Compound & Method & Remark & Predicted band gap energy by the Tauc method [eV] \\
\hline
a-W-Si-Ag (36 at.% Si and 9 at.% Ag, balance W) & ML-r2SCAN with HSE06's shift & a learned potential made the glass; this method failed a lab check & 2.7 \\
amorphous Ga86As14 oxide & ML-r2SCAN with HSE06's shift & a learned potential made the glass; this method failed a lab check & 3.5 \\
non-crystalline tantalum zirconium yttrium titanium oxide (Ta$_{0.55}$Zr$_{0.26}$Y$_{0.11}$Ti$_{0.08}$O$_{2.22}$) & ML-r2SCAN with HSE06's shift & a learned potential made the glass; this method failed a lab check & 4.6 \\
non-crystalline La-doped B$_2$O$_3$ (21 cation % La) & ML-r2SCAN with HSE06's shift & a learned potential made the glass; this method failed a lab check & 6.7 \\
amorphous Te73Bi20Si7 oxide & ML-r2SCAN with HSE06's shift & a learned potential made the glass; this method failed a lab check & 3.6 \\
non-crystalline tin hafnium strontium oxide (Sn$_{0.52}$Hf$_{0.4}$Sr$_{0.08}$O$_{1.92}$) & ML-r2SCAN with HSE06's shift & a learned potential made the glass; this method failed a lab check & 3.5 \\
non-crystalline silicon barium hafnium oxide (Si$_{0.46}$Ba$_{0.3}$Hf$_{0.24}$O$_{1.7}$) & ML-r2SCAN with HSE06's shift & a learned potential made the glass; this method failed a lab check & 6.1 \\
non-crystalline zirconium lutetium oxide (Zr$_{0.91}$Lu$_{0.09}$O$_{1.955}$) & ML-r2SCAN with HSE06's shift & a learned potential made the glass; this method failed a lab check & 5.1 \\
non-crystalline S-Se-Sb (37 at.% Se and 12 at.% Sb, balance S) & ML-r2SCAN with HSE06's shift & a learned potential made the glass; this method failed a lab check & 1.6 \\
non-crystalline aluminum silicon oxide (Al$_{0.85}$Si$_{0.15}$O$_{1.575}$) & ML-r2SCAN with HSE06's shift & a learned potential made the glass; this method failed a lab check & 5.8 \\
non-crystalline Al-B-O (cation ratio Al:B = 69:31) & ML-r2SCAN with HSE06's shift & a learned potential made the glass; this method failed a lab check & 6.2 \\
amorphous Ge60Ta24Al8Cr8 oxide & ML-r2SCAN with HSE06's shift & a learned potential made the glass; this method failed a lab check & 4.9 \\
non-crystalline Se-Ge-Te (29 at.% Ge and 26 at.% Te, balance Se) & ML-r2SCAN with HSE06's shift & a learned potential made the glass; this method failed a lab check & 1.1 \\
amorphous Ge27Te62Se11 & ML-r2SCAN with HSE06's shift & a learned potential made the glass; this method failed a lab check & 0.6 \\
non-crystalline Se-Ga-Sb (24 at.% Ga and 16 at.% Sb, balance Se) & ML-r2SCAN with HSE06's shift & a learned potential made the glass; this method failed a lab check & 1.6 \\
non-crystalline SiBaLaZrON (27.4 at.% Si, 8.3 at.% Ba, 4.2 at.% La, 1.7 at.% Zr, 29.8 at.% O and 28.6 at.% N) & ML-r2SCAN with HSE06's shift & a learned potential made the glass; this method failed a lab check & 4.1 \\
non-crystalline SiMgON (25 at.% Si, 21.3 at.% Mg, 18.8 at.% O and 34.9 at.% N) & ML-r2SCAN with HSE06's shift & a learned potential made the glass; this method failed a lab check & 4.5 \\
non-crystalline P-Te-Ge-In (32 at.% Te, 26 at.% Ge and 6 at.% In, balance P) & ML-r2SCAN with HSE06's shift & a learned potential made the glass; this method failed a lab check & 0.5 \\
non-crystalline hafnium silicon lanthanum oxide (Hf$_{0.79}$Si$_{0.11}$La$_{0.1}$O$_{1.95}$) & ML-r2SCAN with HSE06's shift & a learned potential made the glass; this method failed a lab check & 5.6 \\
non-crystalline S-Ge-Te (17 at.% Ge and 17 at.% Te, balance S) & ML-r2SCAN with HSE06's shift & a learned potential made the glass; this method failed a lab check & 1.5 \\
non-crystalline As-Ge-S (15 at.% Ge and 9 at.% S, balance As) & ML-r2SCAN with HSE06's shift & a learned potential made the glass; this method failed a lab check & 0.8 \\
non-crystalline tin indium gallium silicon oxide (Sn$_{0.74}$In$_{0.12}$Ga$_{0.11}$Si$_{0.03}$O$_{1.885}$) & ML-r2SCAN with HSE06's shift & a learned potential made the glass; this method failed a lab check & 2.3 \\
amorphous Si77Al12Ca6B5 oxynitride with 20% N & ML-r2SCAN with HSE06's shift & a learned potential made the glass; this method failed a lab check & 5.9 \\
non-crystalline S-As-Mg-Te (26 at.% As, 17 at.% Mg and 17 at.% Te, balance S) & ML-r2SCAN with HSE06's shift & a learned potential made the glass; this method failed a lab check & 1.5 \\
amorphous B38Mo32P30 oxide & ML-r2SCAN with HSE06's shift & a learned potential made the glass; this method failed a lab check & 4.1 \\
non-crystalline tantalum aluminum oxide (Ta$_{0.54}$Al$_{0.46}$O$_{2.04}$) & ML-r2SCAN with HSE06's shift & a learned potential made the glass; this method failed a lab check & 4.9 \\
non-crystalline silicon sodium aluminum oxide (Si$_{0.7}$Na$_{0.17}$Al$_{0.13}$O$_{1.68}$) & ML-r2SCAN with HSE06's shift & a learned potential made the glass; this method failed a lab check & 6.7 \\
non-crystalline phosphorus silicon oxide (P$_{0.79}$Si$_{0.21}$O$_{2.395}$) & ML-r2SCAN with HSE06's shift & a learned potential made the glass; this method failed a lab check & 7.4 \\
non-crystalline Ti-Ge-Si-O (cation ratio Ti:Ge:Si = 53:27:20) & ML-r2SCAN with HSE06's shift & a learned potential made the glass; this method failed a lab check & 4.4 \\
non-crystalline YSiON (31.2 at.% Y, 9.3 at.% Si, 47.6 at.% O and 11.9 at.% N) & ML-r2SCAN with HSE06's shift & a learned potential made the glass; this method failed a lab check & 4.1 \\
amorphous Te74Sn21Cr5 oxide & ML-r2SCAN with HSE06's shift & a learned potential made the glass; this method failed a lab check & 3.5 \\
non-crystalline YTiON (23.9 at.% Y, 15.3 at.% Ti, 49.9 at.% O and 11 at.% N) & ML-r2SCAN with HSE06's shift & a learned potential made the glass; this method failed a lab check & 3.7 \\